Q: What does ML-HSE06 + spin-orbit coupling give for a Zn0.5Cd0.5S/In0.875Ga0.125As0.375P0.625 heterostructure on a (001) In0.0625Ga0.9375P substrate (remark: this method failed a lab check)?
A: The conduction-band offset (In0.875Ga0.125As0.375P0.625 minus Zn0.5Cd0.5S) is -0.16 eV.

Task: estimate the ML-HSE06 + spin-orbit coupling result for a Si0.59375Ga0.40625/Si heterostructure on a (001) Si0.5Ge0.5 substrate (remark: this method failed a lab check).
Answer: valence-band offset (Si0.59375Ga0.40625 minus Si) 0.18 eV

Q: What does ML-DFT-HSE06 give for a Mg(i) center in magnesium selenide [Fm-3m, #225] (remark: further charges may be stable)?
A: The ε(+1/0) − Ev is 2.64 eV.

Task: estimate the ML-r2SCAN+rVV10 with HSE06 band edges result for the CaWO4 (001)/Mg (0001) interface.
Answer: barrier height ΦBn 0.65 eV